Learned estimates of DFT results for real and hypothetical materials

[ML-r²SCAN with HSE06 band edges] Ra2GeO4 (space group Fddd), interstitial O, in the growth that favours it most (remark: further charges may be stable): formation energy with Fermi level at valence band top (charge +2) = 0.86 eV
[ML-r2SCAN meta-GGA] Ta6Zn18CuPd2Rh9 (space group Cm): resistivity times mean free path along best axis = 19.3 ×10⁻¹⁶ Ω m²
[ML-r²SCAN+U] Na4NiTeO6 (space group C2): estimated least direct gap = 2.85 eV
[ML-r2SCAN meta-GGA] Ba3Zn4Sn4 (space group Immm): mean sound speed = 2.45 km/s
[ML-r2SCAN meta-GGA] SrNi4Au8 (space group I4/mmm): permittivity at 633 nm (ε2) = 17.9
[ML-r²SCAN+SOC] HfMn2F12 (space group C2/m): conduction spin splitting = 0.0 meV
[ML-r2SCAN meta-GGA] Ca6AlTa2O12 (space group C2/m), temp. 300 K: lattice thermal conductivity in 100 nm grains = 2.68 W/(m K)
[ML-r2SCAN meta-GGA] Sr12CuAu5 (space group Immm): states at the Fermi level = 0.72 per eV per atom
[ML-r²SCAN+SOC] SrRuSi3O9 (space group P-6c2): conduction spin splitting = 0.1 meV
[ML-r2SCAN meta-GGA] RbLiTiO3 (space group Cmcm): r2SCAN gap without the coupling = 3.92 eV
[ML-r2SCAN meta-GGA] NpH2O (space group P63/mmc): electron mass (in the ab plane) = 3.8 m_e
[ML-r2SCAN meta-GGA] TaPd4In (space group C2/m): elastic constant (C13) = 122 GPa
[ML-r²SCAN+SOC] K5Na3Cl8 (space group R-3m): r2SCAN gap with the coupling = 5.86 eV
[ML-r2SCAN meta-GGA] CrUAsP2 (space group C2/m): spin polarisation of current = -33 %
[ML-r2SCAN meta-GGA] Cu3TaPo4 (space group P-43m): size of hydrostatic d = 0.27 pC/N
[ML-r²SCAN with HSE06 band edges] Co2Ge3Te3 (space group R-3), As_Te (remark: further charges may be stable): transition level below conduction band (0/-1) = 0.98 eV
[ML-B3LYP] Rb2NiSeO6 (space group P-3m1): density = 4.08 g/cm³
[ML-r2SCAN meta-GGA] Zr2PdIr3Ge4 (space group P-4m2): rms Fermi velocity = 4.23 ×10⁵ m/s
[ML-r2SCAN meta-GGA] Ce3Cu4Ge4 (space group Immm): states at the Fermi level = 0.619 per eV per atom
[ML-r2SCAN meta-GGA] KP4N7 (space group C2/c): vibrational free energy (50 K) = 110.5 meV/atom
[ML-HSE06 hybrid DFT] SrSe (strontium monoselenide) (space group R3): reflectance below the gap = 0.132
[ML-r2SCAN meta-GGA] LuMg8In3Ga2Cu2Au4 (space group Pm): reflectance (450 nm) = 65.5 %
[ML-r2SCAN meta-GGA] (110)-oriented PaSeS surface (space group Fd-3m): tensile surface stress averaged over directions = 0.80 N/m
[ML-r2SCAN meta-GGA] SrSi(PO4)2 (space group C2/c): vibrational free energy (200 K) = 91.7 meV/atom